Surrogate-model predictions

Task: estimate the estimated HSE06 result for the first-neighbour pair formed by C at an interstitial site and Al occupying one Y site in cubic Y2O3 (remark: shallow levels aren't counted).
Answer: thermodynamic charge transition level (0/-1) from the valence band 3.87 eV

Task: estimate the ML-estimated HSE06 result for substitutional Cd on the Ga site as a nearest neighbour of Zn occupying one Ga site in wurtzite GaN (remark: shallow levels aren't counted).
Answer: +1/0 charge-state transition energy above the VBM 0.08 eV